Estimated by a model fitted to DFT

{"formula": "wurtzite GaN", "sg": "P63mc", "case": "N interstitial and an interstitial F atom side by side", "xc": "ML-HSE06", "complex binding energy, F_i(0) + N_i(+1) → F_i–N_i(+1) [eV]": 1.53}
{"formula": "zinc-blende GaAs", "sg": "F-43m", "case": "substitutional chlorine on the arsenic sublattice paired with a copper atom occupying a gallium site", "xc": "ML-estimated HSE06", "neutral binding energy [eV]": 3.15}
{"formula": "wurtzite BeO", "sg": "P63mc", "case": "Li_Be substitution next to a sodium interstitial", "xc": "ML-HSE06", "binding energy (attraction positive) for Li_Be(-1) + Na_i(-1) → Li_Be–Na_i(-2) [eV]": -0.15}
{"formula": "zinc-blende ZnSe", "sg": "F-43m", "case": "one Fe atom in an interstitial position paired with Zr at a site normally held by Zn at nearest-neighbour distance", "xc": "surrogate HSE06", "complex binding energy, Zr_Zn(0) + Fe_i(0) → Zr_Zn–Fe_i(0) [eV]": 0.44}
{"formula": "wurtzite AlN", "case": "single Sr atom replacing Al immediately neighbouring an empty N lattice site", "xc": "ML-predicted HSE06", "association energy for Sr_Al(-1) + v_N(0) → Sr_Al–v_N(-1) [eV]": 1.77}
{"formula": "periclase (MgO)", "case": "Ga on O's site next to Te on O's site", "xc": "ML-estimated HSE06", "binding energy, neutral complex from neutral partners [eV]": 1.09}
{"formula": "diamond cubic Si", "sg": "Fd-3m", "case": "first-neighbour pair formed by Au substituting for Si and Sn occupying one Si site", "xc": "surrogate HSE06", "neutral binding energy [eV]": 0.22}
{"formula": "β-Si3N4", "case": "nearest-neighbour configuration of Li at a site normally held by Si and K at an interstitial site", "xc": "estimated HSE06", "complex binding energy with E_F at mid-gap [eV]": 2.89}
{"formula": "SiGe, ordered as zinc blende (the real alloy is random)", "case": "Be occupying one Si site as a nearest neighbour of an empty Ge lattice site", "xc": "estimated HSE06", "binding energy (positive if they attract) (Be_Si(-2) + v_Ge(0) + 2 h⁺ → Be_Si–v_Ge(0)) [eV]": 1.14}
{"formula": "germanium", "case": "one Ge atom in an interstitial position and Al on the Ge sublattice side by side", "xc": "ML-predicted HSE06", "pair binding energy for a Fermi level at the valence band's top [eV]": 1.28}
{"formula": "4H-SiC", "case": "Li_i interstitial beside a missing carbon atom", "xc": "estimated HSE06", "binding energy associated with v_C(0) + Li_i(+1) → v_C–Li_i(+1) [eV]": 1.48}
{"formula": "β-Ga2O3", "case": "O interstitial beside a Li interstitial", "xc": "surrogate HSE06", "neutral complex dissociation energy [eV]": 1.56}
{"formula": "α-Al2O3", "case": "P on Al's site next to interstitial Ni", "xc": "ML-estimated HSE06", "binding energy of the complex formed via P_Al(+2) + Ni_i(0) → P_Al–Ni_i(+2) [eV]": 0.97}
{"formula": "bulk 2H-WSe2", "case": "substitutional C on the Se sublattice paired with Ti on the W site", "xc": "ML-estimated HSE06", "stabilization energy of the pair in C_Se(0) + Ti_W(0) → C_Se–Ti_W(0) [eV]": 0.24}
{"formula": "CuAu-I ordered InGaAs2", "sg": "P-4m2", "case": "complex of S on the As site and interstitial Li, an ordered alloy", "xc": "estimated HSE06", "complex binding energy for total charge 0 [eV]": -0.31}
{"formula": "alpha-quartz SiO2", "case": "K interstitial beside an As_Si substitution", "xc": "ML-predicted HSE06", "binding energy for E_F pinned at the valence band's top [eV]": -1.13}